Estimated by a model fitted to DFT

Formula  Method  Remark  Result
cubic LuRh₂(100)/cubic Ir(100) interface  ML-estimated r²SCAN+rVV10  -  ideal work of separation (W_sep) 5.09 J/m²
hexagonal Ti(0001)/rhombohedral RbLaO₂(0001) interface  ML-estimated r²SCAN+rVV10  this method failed a lab check: work of separation  ideal work of separation (W_sep) 0.38 J/m²
rhombohedral ZnPdF₆(01-12)/orthorhombic Ca₃VN₃(100) interface  ML-estimated r²SCAN+rVV10  -  ideal work of separation (W_sep) 4.81 J/m²
tetragonal FePd(101)/body-centered tetragonal In(101) interface  ML-estimated r²SCAN+rVV10  -  ideal work of separation (W_sep) 2.37 J/m²
Pt(111) on top of BaO-terminated BaSnO₃(001)  ML-estimated r²SCAN+rVV10  this method failed a lab check: a work of adhesion's change between two substrates  separation work 0.9 J/m²
Fd-3m ZrW2(111) on I41/amd YSi2(001)  ML-estimated r²SCAN+rVV10  -  ideal work of separation (W_sep) 4.29 J/m²
tetragonal NbP(001)/tetragonal MoO₂(100) interface  ML-estimated r²SCAN+rVV10  -  ideal work of separation (W_sep) 3.01 J/m²
Sb(0001) on top of rutile-type TiO₂(100)  ML-estimated r²SCAN+rVV10  this method failed a lab check: a work of adhesion's change between two substrates  separation work 0.28 J/m²
L10 MnPt(101)/cubic BaSe(100) interface  ML-estimated r²SCAN+rVV10  this method failed a lab check: work of separation  ideal work of separation (W_sep) 1.07 J/m²
orthorhombic IrSi(010)/monoclinic SrAl₄O₇(100) interface  ML-estimated r²SCAN+rVV10  this method failed a lab check: work of separation  ideal work of separation (W_sep) 0.81 J/m²
rhombohedral LaAlO₃(10-14)/zircon-type YVO₄(110) interface  ML-estimated r²SCAN+rVV10  -  ideal work of separation (W_sep) 2.02 J/m²
CuAu(101) on top of ZrSiO₄(100)  ML-estimated r²SCAN+rVV10  this method failed a lab check: a work of adhesion's change between two substrates  separation work 0.75 J/m²
hexagonal Sm(0001)/monoclinic Pt₆Si₅(001) interface  ML-estimated r²SCAN+rVV10  -  ideal work of separation (W_sep) 3.81 J/m²
R-3m SrCN2(11-20) on P63/mmc K3Bi(0001)  ML-estimated r²SCAN+rVV10  -  ideal work of separation (W_sep) 0.52 J/m²
orthorhombic RuB₂(110)/monoclinic ZrTe₃(10-1) interface  ML-estimated r²SCAN+rVV10  -  ideal work of separation (W_sep) 1.53 J/m²
Fm-3m Ag(111) on Pnna SnWO4(010)  ML-estimated r²SCAN+rVV10  this method failed a lab check: work of separation  ideal work of separation (W_sep) 0.62 J/m²